Crystal  Space group  Case  Theory  Remark  (0/-) thermodynamic transition level below the conduction band edge [eV]
orthorhombic Ag$_{2}$SnS$_{2}$Se  Cmc2$_{1}$  As$_\text{Se}$ defect  ML-r2SCAN+rVV10 with HSE06 band edges  further charges may be stable  0.4
BaMoO3(SeO3)  P21/c  K on Ba's site  ML-r2SCAN with HSE06 band edges  further charges may be stable  3.4
trigonal YPdTeO$_{6}$  P$\bar{3}$1c  Vac$_\text{Pd}$ defect  ML-r2SCAN with HSE06 band edges  further charges may be stable  1.7
trigonal Nb$_{3}$SBr$_{7}$  P3m1  O$_\text{Br}$ defect  ML-HSE06  further charges may be stable  0.4
orthorhombic Cu2ZnGeS4 (CZGeS)  Pmn21, orthorhombic  V_Cu defect  ML-DD-RSH-CAM  further charges may be stable  1.8
tetragonal Fr$_{4}$O$_{5}$Te  I4  Vac$_\text{Te}$ defect  ML-r2SCAN with HSE06 band edges  further charges may be stable  1.2
orthorhombic RbBiSiO$_{5}$  Pna2$_{1}$  Vac$_\text{O}$ defect  ML-HSE06  further charges may be stable  0.4
tetragonal Cu$_{2}$CdSiSe$_{4}$  I$\bar{4}$2m  Si$_\text{Cd}$ defect  ML-r2SCAN with HSE06 band edges  further charges may be stable  0.0
K2TeI6  P21/c  interstitial H  ML-r2SCAN+rVV10 with HSE06 band edges  further charges may be stable  0.8
ZnSiAsP  I212121  Al on Si's site  ML-r2SCAN with HSE06 band edges  further charges may be stable  1.8
Sr3Al2As4  C2/c  As vacancy  ML-HSE06  further charges may be stable  0.3
rhombohedral BaMg$_{3}$(CO$_{3}$)$_{4}$  R32  Cl$_\text{O}$ defect  ML-r2SCAN with HSE06 band edges  further charges may be stable  2.5
tetragonal ZnAs$_{2}$ (zinc diarsenide)  P4$_{3}$2$_{1}$2  Ni$_\text{As}$ defect  ML-r2SCAN with HSE06 band edges  further charges may be stable  1.1
orthorhombic SrZnZr$_{2}$N$_{4}$  Cmcm  Zn$_\text{Zr}$ defect  ML-DD-RSH-CAM  further charges may be stable  1.4
cubic YPdSb  F$\bar{4}$3m  W$_\text{Sb}$ defect  ML-HSE06  further charges may be stable  0.2
trigonal Ca$_{3}$SeS$_{2}$  P$\bar{3}$m1  N$_\text{S}$ defect  ML-HSE06  further charges may be stable  2.1
tetragonal ZnGeAs$_{2}$ (zinc germanium arsenide)  I$\bar{4}$2d  As$_\text{i}$ defect  ML-r2SCAN with HSE06 band edges  further charges may be stable  0.2
orthorhombic ThO$_{2}$ (thorium dioxide)  Pca2$_{1}$  La$_\text{Th}$ defect  ML-HSE06  further charges may be stable  5.1
MgSnSbAs  Cc  Ni on Mg's site  ML-HSE06  further charges may be stable  0.4
γ-manganese tetraphosphide  -  N$_\text{P}$ defect  ML-r2SCAN with HSE06 band edges  further charges may be stable  0.4
orthorhombic CsAs$_{2}$Se$_{3}$  Pnma  F$_\text{Se}$ defect  ML-HSE06  further charges may be stable  0.7
orthorhombic MgSeO$_{4}$ (magnesium selenate)  Pnma  Li$_\text{Mg}$ defect  ML-HSE06  further charges may be stable  4.3
monoclinic KS$_{2}$O$_{3}$ (potassium tetrathionate)  Cc  F$_\text{O}$ defect  ML-r2SCAN with HSE06 band edges  further charges may be stable  2.6
monoclinic ScAl$_{7}$O$_{12}$  C2/c  Vac$_\text{O}$ defect  ML-r2SCAN with HSE06 band edges  further charges may be stable  0.4